orthorhombic AsCuO$_{2}$ (Pnma, no. 62) was studied in ML-r2SCAN+rVV10 and r2SCAN, where its polaron effective mass m$_{p}$* (holes) equals 4.2 m_0.
Sr3Co(SN)3 (P63/m) was studied in ML-r²SCAN, where its polaron effective mass m$_{p}$* (holes) equals 6.4 m_0.
rhombohedral ordered Sr$_{0.5}$Ca$_{0.5}$O (R-3m, no. 166) was studied in ML-r2SCAN+rVV10 and r2SCAN, where its polaron effective mass m$_{p}$* (holes) equals 3.9 m_0.
Within ML-r²SCAN, triclinic TlZn$_{2}$SiSnP$_{15}$F$_{4}$ (P-1, no. 2) is found to have a polaron effective mass m$_{p}$* (holes) of 1.49 m_0.
Within ML-r2SCAN+rVV10 and r2SCAN, orthorhombic K$_{2}$MnSe$_{2}$ (Ibam, no. 72) is found to have a polaron effective mass m$_{p}$* (holes) of 8.1 m_0.
monoclinic Cs$_{7}$Sc$_{7}$SeS$_{15}$ (Cc, no. 9) was studied in ML-r2SCAN+rVV10 and r2SCAN, where its polaron effective mass m$_{p}$* (holes) equals 6.1 m_0.
rhombohedral Ba$_{5}$ZnSe$_{6}$ (R32, no. 155) was studied in ML-r2SCAN+rVV10 and r2SCAN, where its polaron effective mass m$_{p}$* (holes) equals 2.51 m_0.
cubic Rb$_{8}$TiAs$_{4}$ (Fd-3m, no. 227) was studied in ML-r²SCAN, where its polaron effective mass m$_{p}$* (holes) equals 3.40 m_0.
tetragonal Cu$_{2}$InGaS$_{4}$ (I-42m, no. 121) was studied in ML-r²SCAN, where its polaron effective mass m$_{p}$* (holes) equals 0.79 m_0.
Within ML-r²SCAN, hexagonal NaZnP (P6$_{3}$/mmc, no. 194) is found to have a polaron effective mass m$_{p}$* (holes) of 0.54 m_0.
Within ML-r2SCAN+rVV10 and r2SCAN, rhombohedral Al$_{2}$Se$_{2}$S (R3m, no. 160) is found to have a polaron effective mass m$_{p}$* (holes) of 1.51 m_0.
Within ML-r²SCAN, rhombohedral Cu$_{2}$Sc$_{2}$O$_{5}$ (R3m, no. 160) is found to have a polaron effective mass m$_{p}$* (holes) of 5.7 m_0.
rhombohedral Cs$_{3}$K$_{2}$AuSb$_{2}$ (R-3m, no. 166) was studied in ML-r²SCAN, where its polaron effective mass m$_{p}$* (holes) equals 2.37 m_0.
trigonal BaMg$_{2}$As$_{2}$ (P-3m1, no. 164) was studied in ML-r2SCAN+rVV10 and r2SCAN, where its polaron effective mass m$_{p}$* (holes) equals 0.67 m_0.
Within ML-r²SCAN, rhombohedral Sr$_{2}$TaN$_{3}$ (R3, no. 146) is found to have a polaron effective mass m$_{p}$* (holes) of 9.9 m_0.
Within ML-r²SCAN, tetragonal BaVO$_{4}$ (I4$_{1}$/a, no. 88) is found to have a polaron effective mass m$_{p}$* (holes) of 10.4 m_0.
Within ML-r²SCAN, Hf3O3N2 (Cmc21) is found to have a polaron effective mass m$_{p}$* (holes) of 3.8 m_0.
Within ML-r²SCAN, orthorhombic InAl$_{2}$N$_{3}$ (Cmc2$_{1}$, no. 36) is found to have a polaron effective mass m$_{p}$* (holes) of 2.58 m_0.
Within ML-r²SCAN, trigonal InSnTaO$_{6}$ (P321, no. 150) is found to have a polaron effective mass m$_{p}$* (holes) of 11.2 m_0.
Within ML-r2SCAN+rVV10 and r2SCAN, orthorhombic BiInSe$_{3}$ (Ama2, no. 40) is found to have a polaron effective mass m$_{p}$* (holes) of 1.05 m_0.
Within ML-r²SCAN, tetragonal Al$_{4}$GaAgSe$_{4}$S$_{4}$ (P-42m, no. 111) is found to have a polaron effective mass m$_{p}$* (holes) of 2.63 m_0.
SrMgOS (P63mc) was studied in ML-r²SCAN, where its polaron effective mass m$_{p}$* (holes) equals 2.99 m_0.
Within ML-r2SCAN+rVV10 and r2SCAN, orthorhombic ordered Bi$_{2}$Se$_{1.5}$S$_{1.5}$ (Pmc2$_{1}$, no. 26) is found to have a polaron effective mass m$_{p}$* (holes) of 1.15 m_0.
Within ML-r2SCAN+rVV10 and r2SCAN, orthorhombic CuBe$_{2}$GaSe$_{4}$ (Pmm2, no. 25) is found to have a polaron effective mass m$_{p}$* (holes) of 0.68 m_0.
Within ML-r2SCAN+rVV10 and r2SCAN, Sr4Th3S10 (I4/mmm) is found to have a polaron effective mass m$_{p}$* (holes) of 2.30 m_0.
Ba2Ag2TeSF2 (P4mm) was studied in ML-r²SCAN, where its polaron effective mass m$_{p}$* (holes) equals 2.35 m_0.
Within ML-r²SCAN, hexagonal Sr$_{3}$Co(CAs)$_{3}$ (P6$_{3}$/m, no. 176) is found to have a polaron effective mass m$_{p}$* (holes) of 3.00 m_0.
Within ML-r²SCAN, BaLa2O4 (P2/m) is found to have a polaron effective mass m$_{p}$* (holes) of 6.4 m_0.
Within ML-r²SCAN, tetragonal YbVO$_{4}$ (I4$_{1}$/a, no. 88) is found to have a polaron effective mass m$_{p}$* (holes) of 6.7 m_0.
trigonal W$_{2}$MoTe$_{4}$Se$_{2}$ (P3m1, no. 156) was studied in ML-r2SCAN+rVV10 and r2SCAN, where its polaron effective mass m$_{p}$* (holes) equals 0.84 m_0.
Within ML-r2SCAN+rVV10 and r2SCAN, tetragonal TmOI (P4/nmm, no. 129) is found to have a polaron effective mass m$_{p}$* (holes) of 2.03 m_0.
monoclinic Ba$_{2}$ZnSnSe$_{4}$ (P2/m, no. 10) was studied in ML-r2SCAN+rVV10 and r2SCAN, where its polaron effective mass m$_{p}$* (holes) equals 0.89 m_0.